Note: every value here is a machine-learned estimate of the named method's result; none was calculated or measured. Some random noise has been added.

For reference, the surrogate r2SCAN work of adhesion (energy per area to part the interface into relaxed surfaces, leaving the impurity where the energy is lower) for Rh(111) on Si-ended X1 oxyorthosilicate-type La2SiO5(010) with 1/3 ML of O trapped beneath the film (remark: not checked against measurements) is 0.87 J/m2.
Applied to the interface between Sn(100) and ZnWO4(010) (wolframite structure) containing 4.4e14 atoms/cm² of C (remark: not checked against measurements), surrogate r2SCAN gives the work of adhesion (energy per area to part the interface into relaxed surfaces, leaving the impurity where the energy is lower) as 0.09 J/m².
With the surrogate r2SCAN functional, the relaxed separation work for an interface holding 12.8 Cl atoms per square nanometre between In(101) and ZrSi2(001) (C49 structure) (remark: not checked against measurements) works out to 0.6 J/m2.
The table lists the surrogate r2SCAN+rVV10 film-substrate work of separation (including relaxation, with the impurity remaining on the surface where it is more stable) for Sb(0001) on TiO2(110) (rutile structure) with 5.2e14 N atoms per square centimetre trapped beneath the film (remark: this method failed a lab check: a work of adhesion's change between two substrates) as 0.2 J/m2.
The relaxed film-substrate work of separation obtained with surrogate r2SCAN+rVV10 for the interface between Au(001) and W2C(101) (ζ-Fe2N structure) containing C at a dose of 1.2e15 cm^-2 (remark: this method has passed no lab check, and failed one on pairs that react) is 1.42 J/m².
Note that the surrogate r2SCAN work of adhesion (energy per area to part the interface into relaxed surfaces, leaving the impurity where the energy is lower) for a layer of Rh(111) on a substrate of ZrSiO4(100) (zircon structure) with B at a dose of 1.0e15 cm^-2 sandwiched between them (remark: not checked against measurements) is 0.4 J/m².
With exchange and correlation described by surrogate r2SCAN, the separation energy per unit area (after relaxation, impurity kept on the side that minimizes the energy) for an overlayer of Ga(010) on Sr-ended SrVO3(001) (cubic perovskite structure) with 12.3 atoms of N per square nanometre at the buried interface (remark: not checked against measurements) is about 0.0 J/m².
Surrogate r2SCAN+rVV10 relaxed work of separation for a layer of Cu(111) on a substrate of rutile-type IrO2(101) with Mn at 0.56 monolayer coverage sandwiched between them (remark: this method has passed no lab check, and failed one on pairs that react): 3.3 J/m2.
Surrogate r2SCAN+rVV10 | the Cu(111)/Al-ended Nb2AlC(0001) (211 MAX structure) boundary decorated with 8.0 P atoms per square nanometre (remark: this method has passed no lab check, and failed one on pairs that react) | relaxed work of separation (impurity left on the energetically preferred surface) | 1.88 J/m²
Entry for the CuAu(101)/Ru-ended caesium chloride-type RuSi(111) interface with 3.9 atoms/nm² of B (remark: not checked against measurements): surrogate r2SCAN impurity-modified work of separation = 2.2 J/m².
When Re(0001) in contact with tungsten carbide-type MoC(10-10) across an interface containing 7.3e14 Cl atoms per square centimetre (remark: not checked against measurements) is treated with surrogate r2SCAN, the interfacial work of separation is 0.02 J/m2.
For the relaxed separation energy per unit area of CaO(110) (rock salt structure) coated with Cd(0001), with 9.7 atoms/nm² of F at the boundary (remark: not checked against measurements), surrogate r2SCAN yields 2.31 J/m².
Question: For the Cu(111)/anti-CdI2-type Ta2C(01-12) junction incorporating B impurities at 4.4e14 cm⁻² (remark: not checked against measurements), what is the relaxed film-substrate work of separation in surrogate r2SCAN? Answer: about 3.3 J/m2.
Going by surrogate r2SCAN, the relaxed interfacial work of separation for Cu(111) on rhombohedral MoB2-type MoB2(10-14) with 5.7 Cl atoms per square nanometre where the two meet (remark: not checked against measurements) should be 0.3 J/m2.
